Surrogate-model predictions

ML-estimated r2SCAN+rVV10 gives the tetragonal TaO2(100)/cubic FeNi3(110) interface a work of separation W_sep of 1.99 J m⁻².
ML-estimated r2SCAN+rVV10 predicts that the orthorhombic BaPd(010)/tetragonal K2PdCl4(001) interface (remark: this method failed a lab check: work of separation) has a work of separation W_sep of 1.05 J m⁻².
ML-estimated r2SCAN+rVV10 predicts that P21212 Pd7Se4(010) on F-43m CuI(110) (remark: this method failed a lab check: work of separation) has a work of separation W_sep of 0.85 J m⁻².
ML-estimated r2SCAN+rVV10 predicts that the D8m V5Si3(101)/rutile IrO2(101) interface has a work of separation W_sep of 4.96 J m⁻².